# Values estimated by a neural network (not simulated directly)

ML-r2SCAN predicts that orthorhombic Cu2ZnSiSe2S2 (Fmm2, no. 42) has a mh* of 0.8 m₀.
ML-r²SCAN+rVV10 predicts that monoclinic Li4AlHg3As3P2S18 (C2/c, no. 15) has a mh* of 2.7 m₀.
ML-r²SCAN+rVV10 predicts that monoclinic Au2HfTe3 (C2/m, no. 12) has a mh* of 0.4 m₀.
ML-r2SCAN predicts that monoclinic RbAg3SeS (C2/m, no. 12) has a mh* of 0.6 m₀.
ML-r2SCAN predicts that orthorhombic ZrTaN3 (Ibca, no. 73) has a mh* of 0.7 m₀.
ML-r²SCAN+rVV10 gives orthorhombic Pd(BrO3)2 (Pbca, no. 61) a mh* of 4 m₀.
ML-r2SCAN predicts that rhombohedral BaTa2Si4O14 (R3m, no. 160) has a mh* of 4 m₀.
ML-r2SCAN predicts that orthorhombic AgCaPSe4 (Pna21, no. 33) has a mh* of 1.3 m₀.